Zr6IrAl2 [P-62m]
functional: ML-DFT (r2SCAN)
−ε_1/ε_2 at 633 nm: 0.0

P3121 B2O3(10-11) on P63/mmc BN(0001)
functional: ML-r2SCAN+rVV10 with HSE06 band edges
E_c(film) - E_c(substrate): -0.3 eV

Ba3Rh7P2 [R-3m]
functional: ML-DFT (r2SCAN)
interband ε_2 at 0.5 eV: 58

YScRhW [F-43m]
functional: ML-DFT (r2SCAN)
interband ε_2 at 0.5 eV: 61

Zr3MoC4 [R-3m]
functional: ML-DFT (r2SCAN)
R at the reflectance dip: 39 %

Ca2Rh7 [C222]
functional: ML-DFT (r2SCAN)
visible transmittance T_vis at a film thickness of 10 nm: 18 %

AuSi [I41/amd]
functional: ML-DFT (r2SCAN)
optical absorption per unit volume of a small spherical particle in water between 700 and 1350 nm: 3.1 μm²/μm³

Sr2AlSbO6 [C2/m]
functional: ML-r2SCAN+U and HSE06
ω_LO,max: 801 cm-1